# Surrogate-model predictions (not calculations)

tetragonal Mo3B2(100) on orthorhombic LaRh(010) by ML-r²SCAN+rVV10 (remark: this method failed a lab check) => separation work 3.04 J m-2
hexagonal TaB2(10-12) on cubic NaCl(100) by ML-r²SCAN+rVV10 (remark: this method failed a lab check) => separation work 0.71 J m-2
Pm-3m Rb3AuO(110) on F-43m SiGe(110) by ML-r²SCAN+rVV10 (remark: this method failed a lab check) => separation work 0.61 J m-2
I41/amd Sn(110) on P63mc AlN(11-20) by ML-r²SCAN+rVV10 (remark: this method failed a lab check) => separation work 1.06 J m-2
Pnma CaTiO3(010) on P63/mmc AgAlO2(10-10) by ML-r²SCAN+rVV10 (remark: this method failed a lab check) => separation work 0.92 J m-2
cubic YP(100) on cubic Ge(100) by ML-r²SCAN+rVV10 (remark: this method failed a lab check) => separation work 1.16 J m-2
hexagonal BN(0001) on rhombohedral RbErS2(0001) by ML-r²SCAN+rVV10 (remark: this method failed a lab check) => separation work 0.18 J m-2
P4/mmm Sr2Nb5O9(001) on Pnma Bi2Se3(100) by ML-r²SCAN+rVV10 (remark: this method failed a lab check) => separation work 0.90 J m-2
I4/mmm MoSi2(001) on P212121 Ag2SiO3(001) by ML-r²SCAN+rVV10 (remark: this method failed a lab check) => separation work 2.49 J m-2
orthorhombic BaZnOS(010) on tetragonal CuGaSe2(101) by ML-r²SCAN+rVV10 (remark: this method failed a lab check) => separation work 0.49 J m-2
cubic RbH(110) on orthorhombic NiSi(111) by ML-r²SCAN+rVV10 (remark: this method failed a lab check) => separation work 1.52 J m-2
rhombohedral HgIn(01-12) on cubic ScF3(110), lattice match 2 by ML-r²SCAN+rVV10 (remark: this method failed a lab check) => separation work 0.35 J m-2
Fd-3m TiW(100) [bcc (100)] on Fm-3m Cs2PtCl6(110) by ML-r²SCAN+rVV10 (remark: this method failed a lab check) => separation work 1.72 J m-2
rhombohedral Sb2Te2Se(0001) on TiO2(101) [P4_2/nmc] by ML-r²SCAN+rVV10 (remark: this method failed a lab check) => separation work 0.28 J m-2
rhombohedral Ga3PO7(11-20) on TiSi2(001) [Fddd] by ML-r²SCAN+rVV10 (remark: this method failed a lab check) => separation work 2.50 J m-2
orthorhombic Cs2Se3(110) on orthorhombic BaAg2(011) by ML-r²SCAN+rVV10 (remark: this method failed a lab check) => separation work 0.82 J m-2